Estimates, from a fitted model

Columns: ML-estimated compression modulus [GPa]; ML-estimated atomic volume [Å³ per atom]; ML-estimated melting point [K]; ML-estimated highest phonon frequency [wavenumbers]; ML-estimated thermal conductivity κ [W/(m K)]
Co5Si3, 208 11.12 1584 441 12.8
Ir5Ge4, 206 15.18 1546 283 6.8
Hf3O, 162 17.08 2434 430 6.8
Rh2.8Ru0.2Ge, 236 13.79 1655 278 6.4
BaHg5S6, 41.9 25.3 1068 325 0.383
SnBr3.96Cl0.04, 7.3 37.9 315 281 0.68
ZrV2Te7 (Pa-3), 33.5 27.0 1222 271 1.61
neodymium dioxide, 156 13.93 2361 704 4.62